Rough figures, taken from calculations and perturbed at random

crystal  space group  system  method  remark  result
4H-SiC  -  Be_Si substitution  approximate HSE06  -  E(0/-1) − E_VBM 0.41 eV
HfZrO4  Pc  complex of substitutional Ga on the Hf sublattice and Sr in place of one Hf atom, an ordered alloy  approximate HSE06  the host may rearrange around Ga_Hf–Sr_Hf(0); the host may rearrange around Ga_Hf–Sr_Hf(-1)  thermodynamic 0/-1 level above the valence band 1.02 eV
silicon  -  nearest-neighbor pair of interstitial nitrogen and a Sb_Si substitution  approximate HSE06  -  +2/+1 charge-state transition energy above the VBM -0.16 eV
wurtzite GaN  -  vacancy left by a missing N atom directly beside the C-on-N substitution  approximate HSE06  -  thermodynamic +2/0 level above the valence band 1.27 eV
zinc-blende CdTe  F-43m  single Na atom replacing Cd and P at a site normally held by Te on neighbouring sites  approximate HSE06  the host may rearrange around Na_Cd–P_Te(0); a lower state of Na_Cd–P_Te(0) may be missing  transition level above valence band (0/-1) 0.15 eV
α-quartz SiO2  -  carbon replacing an oxygen atom beside boron in place of one silicon atom  approximate HSE06  -  location of ε(+1/0) above the valence band edge 3.11 eV
rutile SnO2  P42/mnm  magnesium at a tin site  approximate HSE06  -  thermodynamic charge transition level (0/-1) from the valence band 0.8 eV
wurtzite ZnO  -  N at an O site paired with an extra, interstitial Li atom  approximate HSE06  -  location of ε(+1/0) above the valence band edge 0.71 eV